Surrogate-model predictions

| formula | theory | remark | result |
|---|---|---|---|
| tetragonal Hf3Ge2(111) on a γ′-Cu3Al(021) substrate | surrogate r²SCAN+rVV10 | - | interface separation energy 3.16 J m-2 |
| cubic TiPtGe(110) on an orthorhombic YAlO3(100) substrate | surrogate r²SCAN+rVV10 | - | interface separation energy 1.93 J m-2 |
| α-Pa(110) on a bcc Ta(110) substrate | surrogate r²SCAN+rVV10 | - | interface separation energy 4.03 J m-2 |
| orthorhombic Zr3AlN(010) on a η′-Cu6Sn5(001) substrate | surrogate r²SCAN+rVV10 | - | interface separation energy 3.32 J m-2 |
| P6/mmm LaZn5(11-21) on Cmcm TaB(010) | surrogate r²SCAN+rVV10 | - | interface separation energy 3.58 J m-2 |
| Hf(0001) on NbB(010) (CrB structure) | surrogate r²SCAN+rVV10 | this method has passed no lab check, and failed one on pairs that react | work of interfacial separation per unit area 4.27 J m-2 |
| hexagonal Co(0001) on a cubic InSb(110) substrate | surrogate r²SCAN+rVV10 | this method failed a lab check: work of separation | interface separation energy 1.81 J m-2 |
| Bi(0001) on BaO-ended BaSnO3(001) (cubic perovskite structure) | surrogate r²SCAN+rVV10 | this method failed a lab check: a work of adhesion's change between two substrates | work of interfacial separation per unit area 0.36 J m-2 |
| orthorhombic Pt2Ge3(100) on a trigonal Sc2C(01-11) substrate | surrogate r²SCAN+rVV10 | - | interface separation energy 3.33 J m-2 |
| PtCoO2(01−12) (delafossite structure) with a CuAu(101) overlayer | surrogate r²SCAN+rVV10 | this method has passed no lab check, and failed one on pairs that react | work of interfacial separation per unit area 1.91 J m-2 |
| fcc Pt(111) on a hexagonal CdS(11-20) substrate | surrogate r²SCAN+rVV10 | this method failed a lab check: work of separation | interface separation energy 1.45 J m-2 |
| NiSi(011) (MnP structure) with a La(001) overlayer | surrogate r²SCAN+rVV10 | this method has passed no lab check, and failed one on pairs that react | work of interfacial separation per unit area 3.06 J m-2 |
| cubic CoGa(111) on a hexagonal LaSeF(0001) substrate | surrogate r²SCAN+rVV10 | this method failed a lab check: work of separation | interface separation energy 1.16 J m-2 |
| hexagonal Ru(10-11) on an orthorhombic MoP2(021) substrate | surrogate r²SCAN+rVV10 | - | interface separation energy 4.08 J m-2 |
| Pm-3m YAg(110) on Pm-3m MgPd(110) | surrogate r²SCAN+rVV10 | - | interface separation energy 2.27 J m-2 |
| rhombohedral MoB2(10-14) on a hexagonal LaGa2(10-11) substrate | surrogate r²SCAN+rVV10 | - | interface separation energy 2.6 J m-2 |
| α-Pt2Si(101) on an α-Ti3AlC2(0001) substrate | surrogate r²SCAN+rVV10 | - | interface separation energy 4.39 J m-2 |
| HfSi2(101) (C49 structure) with a Sr(111) overlayer | surrogate r²SCAN+rVV10 | this method has passed no lab check, and failed one on pairs that react | work of interfacial separation per unit area 1.83 J m-2 |
| I41/amd Sn(100) on Cmcm InVO4(010) | surrogate r²SCAN+rVV10 | this method failed a lab check: work of separation | interface separation energy 0.97 J m-2 |
| tetragonal CuAl2(101) on a rhombohedral BaTiF6(11-20) substrate | surrogate r²SCAN+rVV10 | this method failed a lab check: work of separation | interface separation energy 0.42 J m-2 |
| cubic Mo3Si(111) on an α-Ti2Se(110) substrate | surrogate r²SCAN+rVV10 | - | interface separation energy 4.16 J m-2 |
| rhombohedral Ni3S2(10-11) on a hexagonal BaAgP(10-10) substrate | surrogate r²SCAN+rVV10 | this method failed a lab check: work of separation | interface separation energy 0.68 J m-2 |
| rock-salt InTe(111) on a cubic VH2(110) substrate | surrogate r²SCAN+rVV10 | - | interface separation energy 1.08 J m-2 |
| hexagonal Mg(10-10) on a cubic LaZn(100) substrate | surrogate r²SCAN+rVV10 | - | interface separation energy 1.81 J m-2 |
| fcc Pb(100) on a cubic TiW(100) [bcc (100)] substrate | surrogate r²SCAN+rVV10 | - | interface separation energy 2.26 J m-2 |
| TaN(11-20) (P-6m2) on a tetragonal Mo3B2(100) substrate | surrogate r²SCAN+rVV10 | - | interface separation energy 3.97 J m-2 |
| fcc Co(110) on a bcc Li(100) substrate | surrogate r²SCAN+rVV10 | - | interface separation energy 2.37 J m-2 |
| CsCl-type NdZn(110) on a rhombohedral NaNO3(11-20) substrate | surrogate r²SCAN+rVV10 | this method failed a lab check: work of separation | interface separation energy 1.41 J m-2 |
| tetragonal W5Si3(101) on a rock-salt CdO(100) substrate | surrogate r²SCAN+rVV10 | this method failed a lab check: work of separation | interface separation energy 2.28 J m-2 |
| cubic VH2(110) on a pyrite-type PdAs2(110) substrate | surrogate r²SCAN+rVV10 | - | interface separation energy 2.04 J m-2 |
| rhombohedral LaCuO3(01-12) on a monoclinic HfSe3(001) substrate | surrogate r²SCAN+rVV10 | this method failed a lab check: work of separation | interface separation energy 0.66 J m-2 |
| P-6m2 WC(10-10) on P4/mmm MnPd(001) | surrogate r²SCAN+rVV10 | - | interface separation energy 5.11 J m-2 |